Machine-learning estimates, not calculations

HfB2(11-20)/Ca2ZnN2(001) / estimated r²SCAN+rVV10 (remark: this method failed a lab check: work of separation) / work of separation (WoS): 2.41 J m⁻²
AuZn(110)/VB2(10-12) / estimated r²SCAN+rVV10 / work of separation (WoS): 2.86 J m⁻²
V2AlC(0001)/BaAl2O4(0001) / estimated r²SCAN+rVV10 (remark: this method failed a lab check: work of separation) / work of separation (WoS): 2.73 J m⁻²
Ta2C(01-11)/BaNbO3(100) / estimated r²SCAN+rVV10 / work of separation (WoS): 2.61 J m⁻²
hexagonal NbN(10-12)/NbB2(10-11) / estimated r²SCAN+rVV10 / work of separation (WoS): 3.59 J m⁻²
ScAs(100)/SnSe(010) (Cmcm) / estimated r²SCAN+rVV10 (remark: this method failed a lab check: work of separation) / work of separation (WoS): 0.51 J m⁻²
ZrB2(0001)/TiAl(101) / estimated r²SCAN+rVV10 / work of separation (WoS): 5.16 J m⁻²
Ru4Si3(001)/RbTmO2(10-11) / estimated r²SCAN+rVV10 (remark: this method failed a lab check: work of separation) / work of separation (WoS): 0.84 J m⁻²
CuGaS2(101)/BaMg2Bi2(10-11) / estimated r²SCAN+rVV10 / work of separation (WoS): 0.73 J m⁻²
I4/m Nb4N5(100) on I4/mmm TaNi2(112) / estimated r²SCAN+rVV10 / work of separation (WoS): 3.55 J m⁻²
F-43m GaAs(110) on Pnma LaLuO3(100) / estimated r²SCAN+rVV10 / work of separation (WoS): 1.45 J m⁻²
Hf2S(0001)/PdSe2(001) / estimated r²SCAN+rVV10 (remark: this method failed a lab check: work of separation) / work of separation (WoS): 3.37 J m⁻²
Ge(110)/NaLuS2(10-14) / estimated r²SCAN+rVV10 / work of separation (WoS): 0.52 J m⁻²
Ta3N5(110) (pseudobrookite type) with a Ba(110) overlayer / estimated r²SCAN+rVV10 (remark: this method failed its lab check) / interfacial cleavage energy: 1.45 J m⁻²
IrO2(110)/ScNiBi(100) / estimated r²SCAN+rVV10 (remark: this method failed a lab check: work of separation) / work of separation (WoS): 3.11 J m⁻²
Os(0001)/Ba3SnO(110) / estimated r²SCAN+rVV10 / work of separation (WoS): 1.35 J m⁻²
HfW2(110)/YAlO3(100) / estimated r²SCAN+rVV10 (remark: this method failed a lab check: work of separation) / work of separation (WoS): 2.51 J m⁻²
P6/mmm MgB2(10-11) on Cmcm ZrSi2(001) / estimated r²SCAN+rVV10 / work of separation (WoS): 2.29 J m⁻²
CoAl(110) on W-ended WC(0001) (tungsten carbide structure) / estimated r²SCAN+rVV10 (remark: this method has passed no lab check, and failed one on pairs that react) / interfacial cleavage energy: 4.86 J m⁻²
Na3Sb(0001)/ZnSiO3(100) / estimated r²SCAN+rVV10 / work of separation (WoS): 1.69 J m⁻²
Cu(100)/BeS(100) / estimated r²SCAN+rVV10 (remark: this method failed a lab check: work of separation) / work of separation (WoS): 1.42 J m⁻²
Fd-3m SrPd2(110) on F-43m CdTe(110) / estimated r²SCAN+rVV10 (remark: this method failed a lab check: work of separation) / work of separation (WoS): 1.36 J m⁻²
hexagonal YSi2(10-11)/SrMg2As2(0001) / estimated r²SCAN+rVV10 (remark: this method failed a lab check: work of separation) / work of separation (WoS): 0.95 J m⁻²
MgPd(110)/Cr3C2(101) / estimated r²SCAN+rVV10 / work of separation (WoS): 2.96 J m⁻²
RuAl(110) on Al-ended Ti2AlN(0001) (211 MAX structure) / estimated r²SCAN+rVV10 (remark: this method has passed no lab check, and failed one on pairs that react) / interfacial cleavage energy: 4.09 J m⁻²
P6/mmm YCu5(0001) on I-42d MgSiAs2(001) / estimated r²SCAN+rVV10 (remark: this method failed a lab check: work of separation) / work of separation (WoS): 2.06 J m⁻²
AlGaAs2(100) [zincblende (110)]/cubic C(100) / estimated r²SCAN+rVV10 / work of separation (WoS): 3.12 J m⁻²
P63/mmc Ru(0001) on Pm-3m NdCd(100) / estimated r²SCAN+rVV10 / work of separation (WoS): 3.89 J m⁻²
Mo2N(101)/Fe(110) / estimated r²SCAN+rVV10 / work of separation (WoS): 4.67 J m⁻²
TaN(10-10) (P-6m2)/SrO(100) / estimated r²SCAN+rVV10 (remark: this method failed a lab check: work of separation) / work of separation (WoS): 0.73 J m⁻²
HfS3(001)/KAuO2(001) / estimated r²SCAN+rVV10 / work of separation (WoS): 0.26 J m⁻²
C2/c Ta6S(10-1) on Fd-3m LaNi2(110) / estimated r²SCAN+rVV10 / work of separation (WoS): 3.56 J m⁻²